Q: What does ML-r2SCAN give for B and Nb on each other's sites in Nb4BN2 (space group Cmcm) (charge: 0)?
A: The defect formation energy E_form of a closely spaced antisite pair is 8.47 eV.

Task: estimate the ML-r2SCAN+rVV10 with HSE06 band edges result for Au(111) on a Zr-terminated CaZrO3(010) (orthorhombic perovskite structure) substrate.
Answer: barrier height ΦBn 2.96 eV

Task: estimate the ML-r2SCAN result for intermetallic Mg8Al7In45Sn3 (space group Imm2, orthorhombic).
Answer: Drude plasma frequency 4.61 eV

Task: estimate the ML-r2SCAN result for a (001) slab of CaSnO3 (calcium tin oxide) (space group C2/m, monoclinic).
Answer: ionization potential 5.27 eV

Q: What does ML-r2SCAN give for Ba in the Ag matrix (T = 800 K)?
A: The Gibbs free energy of grain boundary segregation is -1.30 eV.

Q: What does ML-r2SCAN give for CaMg3Zn12S16 (space group Ibam)?
A: The ion-clamped dielectric constant (r²SCAN) is 5.03.

Task: estimate the ML-r2SCAN+rVV10 with HSE06 band edges result for the NbSe2/single-layer WSe2 junction (remark: this method failed a lab check).
Answer: barrier height ΦBn 1.85 eV

Q: What does ML-r2SCAN+rVV10 with HSE06 band edges give for monolayer Bi2Te3 on Sn(100) (remark: this method failed a lab check)?
A: The barrier height ΦBn is -0.65 eV.

Task: estimate the ML-r2SCAN with HSE06 band edges result for a Br substitutional on O (Br_O) in Pr2(HPO3)3·H2O (space group P21/c, monoclinic) (remark: further charges may be stable; 4f levels left out).
Answer: (0/1+) level relative to the valence band maximum 4.12 eV

Task: estimate the ML-HSE06, on the structure from r2SCAN+U result for Li5InCo2Cu2F14 (space group Cmmm, orthorhombic).
Answer: ε∞ 2.51

Task: estimate the ML-r2SCAN result for Ta2Ir6C (tantalum iridium carbide) (space group Fm-3m, cubic).
Answer: modulus of rigidity 155 GPa

Task: estimate the ML-r2SCAN+rVV10 result for ordered CdSe0.2S0.8 (space group I-4m2, tetragonal) (remark: without LO-TO splitting).
Answer: highest-frequency Γ mode without LO–TO splitting 292 cm⁻¹

Task: estimate the ML-r2SCAN+rVV10 result for a dilute Pt solute in Sb (space group R-3m, rhombohedral).
Answer: enthalpy of solution from the pure element 0.11 eV

Q: What does ML-r2SCAN with HSE06's shift give for 88.3TiO2–6.4Al2O3–5.3ZrO2 glass (mol%) (remark: a learned potential made the glass; this method failed a lab check)?
A: The estimated Eg (Tauc) is 4.04 eV.

Task: estimate the ML-HSE06 with spin–orbit coupling result for an AlGaAs (Al content 12.5%)/AlGaP (Al content 25%) heterostructure, (001) orientation, at the in-plane lattice constant of InP (remark: this method failed a lab check).
Answer: conduction band offset of Al0.25Ga0.75P with respect to Al0.125Ga0.875As 0.07 eV

Task: estimate the ML-r2SCAN+rVV10 with HSE06 band edges result for a Se-on-Fr antisite (Se_Fr) in ScFrSe2 (scandium francium selenide) (space group R3m, rhombohedral) (under the most favorable growth conditions for the defect) (remark: further charges may be stable).
Answer: ΔHf (EF = E_VBM + Eg/2) 1.16 eV

Q: What does ML-r2SCAN+D4 give for the (101) surface of NbCoAs (space group Pnma)?
A: The E_surf is 1.93 J m⁻².

Q: What does ML-r2SCAN+rVV10 give for BaNbO3(100) [Pm-3m] with a K(110) [Im-3m] overlayer (remark: this method failed a lab check)?
A: The work of separation is 0.70 J m⁻².

Q: What does ML-r2SCAN give for Sc3C (scandium carbide) (space group Pnma, orthorhombic)?
A: The estimated band gap Eg is 0.00 eV.

Q: What does ML-r2SCAN with HSE06 band edges give for TiBi3 on Si(110) (remark: this method failed a lab check)?
A: The barrier height ΦBn is 0.52 eV.

Task: estimate the ML-r2SCAN+rVV10 result for CdBeSe2 (space group Pmn21).
Answer: average LTC at 300 K excluding isotope scattering, from r2SCAN Boltzmann transport calculations 6.9 W/(m K)

Q: What does ML-r2SCAN+rVV10 with HSE06 band edges give for Cr(110) on a BaO(001) (rock salt structure) substrate?
A: The barrier height ΦBn is 0.50 eV.

Task: estimate the ML-r2SCAN+rVV10 result for monolayer GaS on Mo(100).
Answer: unrelaxed work of separation W_sep 4.36 J m⁻²

Q: What does ML-r2SCAN+rVV10 give for the (101) surface of Cs2Rb12InCu3P6 (space group Cm)?
A: The ionization potential is 1.66 eV.